| crystal | space group | case | functional | remark | (1+/0) CTL above the VBM [eV] |
|---|---|---|---|---|---|
| NiRb<sub>2</sub>O<sub>2</sub> | I4<sub>1</sub>/amd | substitutional europium on the rubidium site | ML-r2SCAN with HSE06 band edges | further charges may be stable | 3.17 |
| lead titanium oxide | P4mm | substitutional antimony on the lead site | ML-r2SCAN with HSE06 band edges | further charges may be stable | 2.77 |
| Zn2SnSiAs4 | I-4 | Sb on Sn's site | ML-r2SCAN with HSE06 band edges | further charges may be stable | 1.13 |
| GeSe2 | Fdd2 | W on Se's site | ML-HSE06 | further charges may be stable | 1.19 |
| Sr<sub>10</sub>Ir<sub>3</sub>Pt<sub>2</sub>O<sub>25</sub> | R3 | substitutional carbon on the oxygen site | ML-r2SCAN with HSE06 band edges | further charges may be stable | 0.93 |
| Fe<sub>3</sub>AlSe<sub>6</sub> | P-1 | substitutional silicon on the aluminum site | ML-DD-RSH-CAM | further charges may be stable | 1.21 |
| aluminum trifluoride | R-3c | substitutional gallium on the aluminum site | ML-r2SCAN with HSE06 band edges | further charges may be stable | 2.00 |
| Y(NO3)3 | Cc | O vacancy | ML-DD-RSH-CAM | further charges may be stable | 3.41 |